Calculated results with some random noise added

Q: What does approximate HSE06 give for the Sr_Hf-Zr_Hf complex in HfO2 (space group Pca21)?
A: The binding energy for all-neutral constituents is 0.15 eV.